Calculated results with some random noise added

Crystal; Space group; Case; Theory; Remark; Result
HfZrO4; Pc; Ga on Hf's site next to La on Hf's site, an ordered alloy; approximate HSE06; "some electrons of Ga_Hf(-3) may be the host's own; the host may rearrange around Ga_Hf(-3)"; binding energy of the complex (energy cost of separating the pair) for n-type limit, E_F = E_c -0.22 eV
4H-silicon carbide; P6_3mc; defect pair of S at the C position and antisite C on the Si sublattice (S(C)–C(Si)); approximate HSE06; C_Si–S_C can rearrange into a lower defect; binding energy of the complex (energy cost of separating the pair) for C(Si)^0 + S(C)^1+ → (C(Si)–S(C))^1+ 2.28 eV
HfO2; Pca21; Sc on Hf's site next to Sc on Hf's site; approximate HSE06; -; binding energy of the complex (energy cost of separating the pair) for Sc(Hf)^1- + Sc(Hf)^1- → (Sc(Hf)–Sc(Hf))^2- 0.09 eV
sinoite (disilicon dinitride oxide); -; defect pair of an interstitial H atom and antisite O on the N sublattice (H(i)–O(N)); approximate HSE06; -; binding energy of the complex (energy cost of separating the pair) for neutral pair from neutral constituents 4.53 eV
α-alumina; R-3c; defect pair of an O monovacancy and Ca at the Al position (V(O)–Ca(Al)); approximate HSE06; -; binding energy of the complex (energy cost of separating the pair) for Ca(Al)^0 + V(O)^2+ → (Ca(Al)–V(O))^2+ 1.47 eV
bixbyite In2O3; Ia-3; Al on In's site next to Mo on In's site; approximate HSE06; -; binding energy of the complex (energy cost of separating the pair) for neutral pair from neutral constituents 0.15 eV
cubic yttrium oxide; -; defect pair of Si at the Y position and Hf at the Y position (Si(Y)–Hf(Y)); approximate HSE06; -; binding energy of the complex (energy cost of separating the pair) for E_F = E_v + E_g/2 -0.28 eV
α-calcium fluoride; -; defect pair of an interstitial H atom and Y at the Ca position (H(i)–Y(Ca)); approximate HSE06; Y_Ca–H_i(+2) is lower with its parts further apart; binding energy of the complex (energy cost of separating the pair) for Y(Ca)^1+ + H(i)^1+ → (Y(Ca)–H(i))^2+ -0.36 eV
zinc-blende cadmium telluride; F-43m; defect pair of an interstitial H atom and Ga at the Cd position (H(i)–Ga(Cd)); approximate HSE06; -; binding energy of the complex (energy cost of separating the pair) for neutral pair from neutral constituents 1.38 eV
wurtzite aluminum nitride; -; defect pair of Zr at the Al position and C at the N position (Zr(Al)–C(N)); approximate HSE06; C_N–Zr_Al(+4) may not be converged; binding energy of the complex (energy cost of separating the pair) for C(N)^3+ + Zr(Al)^1+ → (C(N)–Zr(Al))^4+ -0.98 eV
wurtzite GaN; P63mc; F on N's site next to Li on Ga's site; approximate HSE06; -; binding energy of the complex (energy cost of separating the pair) for F(N)^2+ + Li(Ga)^2- → (F(N)–Li(Ga))^0 2.72 eV
2H-molybdenum disulfide; P6_3/mmc; sulfur–molybdenum divacancy (V(S)–V(Mo)); approximate HSE06; -; binding energy of the complex (energy cost of separating the pair) for V(Mo)^1- + V(S)^1- → (V(Mo)–V(S))^2- 2.41 eV
zinc-blende GaAs; F-43m; Si on Ga's site next to a vacancy of As; approximate HSE06; "Si_Ga–v_As can rearrange into a lower defect; v_As can rearrange into a lower defect"; binding energy of the complex (energy cost of separating the pair) for Si(Ga)^1+ + V(As)^1- → (Si(Ga)–V(As))^0 0.74 eV
diamond-cubic germanium; -; defect pair of an interstitial O atom and Sn on a lattice site (O(i)–Sn(Ge)); approximate HSE06; -; binding energy of the complex (energy cost of separating the pair) for E_F = E_v + E_g/2 -0.26 eV
cubic BAs; F-43m; vacancy of As next to interstitial H; approximate HSE06; "v_As–H_i can rearrange into a lower defect; v_As(+1) can rearrange into a lower defect"; binding energy of the complex (energy cost of separating the pair) for V(As)^1+ + H(i)^0 → (V(As)–H(i))^1+ 3.23 eV
MgO; Fm-3m; Al on Mg's site next to Ti on Mg's site; approximate HSE06; -; binding energy of the complex (energy cost of separating the pair) for Al(Mg)^1+ + Ti(Mg)^1+ → (Al(Mg)–Ti(Mg))^2+ -0.6 eV
β-silicon nitride; P6_3/m; defect pair of an interstitial H atom and Mg at the Si position (H(i)–Mg(Si)); approximate HSE06; -; binding energy of the complex (energy cost of separating the pair) for n-type limit, E_F = E_c -0.9 eV
c-silicon; -; defect pair of an interstitial Ni atom and P on a lattice site (Ni(i)–P(Si)); approximate HSE06; -; binding energy of the complex (energy cost of separating the pair) for neutral pair from neutral constituents -0.32 eV
CuAu-I ordered In0.5Ga0.5As; -; defect pair of Zn at the Ga position and C at the As position (Zn(Ga)–C(As)), modeled as an ordered alloy; approximate HSE06; -; binding energy of the complex (energy cost of separating the pair) for C(As)^1- + Zn(Ga)^1- → (C(As)–Zn(Ga))^2- -0.04 eV
rutile titanium dioxide; P4_2/mnm; defect pair of an interstitial H atom and Nb at the Ti position (H(i)–Nb(Ti)); approximate HSE06; sensitive to the host's soft mode; binding energy of the complex (energy cost of separating the pair) for Fermi level at the host's own trapped electron's level 0.09 eV
m-zirconia; -; defect pair of F at the O position and Al at the Zr position (F(O)–Al(Zr)); approximate HSE06; -; binding energy of the complex (energy cost of separating the pair) for neutral pair from neutral constituents 4.52 eV
zinc-blende indium phosphide; F-43m; defect pair of Zn at the In position and antisite P on the In sublattice (Zn(In)–P(In)); approximate HSE06; -; binding energy of the complex (energy cost of separating the pair) for P(In)^2+ + Zn(In)^1- → (P(In)–Zn(In))^1+ 0.68 eV
A-lanthanum oxide; -; defect pair of Zr at the La position and F at the O position (Zr(La)–F(O)); approximate HSE06; -; binding energy of the complex (energy cost of separating the pair) for F(O)^1+ + Zr(La)^1+ → (F(O)–Zr(La))^2+ -0.11 eV
HfSiO4 (hafnium silicate); I4_1/amd; defect pair of antisite Si on the Hf sublattice and P at the Si position (Si(Hf)–P(Si)); approximate HSE06; "P_Si–Si_Hf(-5) can rearrange into a lower defect; P_Si–Si_Hf(-5) may not be converged; some electrons of P_Si(-3) may be the host's own"; binding energy of the complex (energy cost of separating the pair) for P(Si)^3- + Si(Hf)^2- → (P(Si)–Si(Hf))^5- 1.52 eV
monoclinic gallium oxide; -; defect pair of Li at the Ga position and Fe at the Ga position (Li(Ga)–Fe(Ga)); approximate HSE06; -; binding energy of the complex (energy cost of separating the pair) for Fermi level at the host's own trapped hole's level 0.14 eV
alpha-quartz SiO2; P3221; B on Si's site next to interstitial H; approximate HSE06; "B_Si–H_i(-2) is lower with its parts further apart; the host may rearrange around B_Si–H_i(-2)"; binding energy of the complex (energy cost of separating the pair) for B(Si)^1- + H(i)^1- → (B(Si)–H(i))^2- -1.23 eV
InGaZnO4 (IGZO); P2/m; defect pair of an In monovacancy and N at the O position (V(In)–N(O)), modeled as an ordered alloy; approximate HSE06; "N_O–v_In(+4) may not be converged; N_O(+4) may not be converged; the host may rearrange around v_In(0)"; binding energy of the complex (energy cost of separating the pair) for N(O)^4+ + V(In)^0 → (N(O)–V(In))^4+ 5.13 eV
diamond (carbon); -; defect pair of S on a lattice site and Mg on a lattice site (S(C)–Mg(C)); approximate HSE06; -; binding energy of the complex (energy cost of separating the pair) for neutral pair from neutral constituents 7.12 eV
rutile GeO2; P42/mnm; vacancy of Ge next to a vacancy of O; approximate HSE06; "v_Ge–v_O can rearrange into a lower defect; v_Ge(-4) may not be converged; v_Ge can rearrange into a lower defect"; binding energy of the complex (energy cost of separating the pair) for V(Ge)^4- + V(O)^2+ → (V(Ge)–V(O))^2- 4.46 eV
BN (boron nitride); F-43m; defect pair of Si at the B position and Si at the B position (Si(B)–Si(B)); approximate HSE06; -; binding energy of the complex (energy cost of separating the pair) for Si(B)^1+ + Si(B)^1+ → (Si(B)–Si(B))^2+ -0.63 eV
rhombohedral lanthanum aluminate; -; oxygen–aluminum divacancy (V(O)–V(Al)); approximate HSE06; "the host may rearrange around v_Al–v_O(+3); the host may rearrange around v_Al(+1)"; binding energy of the complex (energy cost of separating the pair) for V(Al)^1+ + V(O)^2+ → (V(Al)–V(O))^3+ 1.43 eV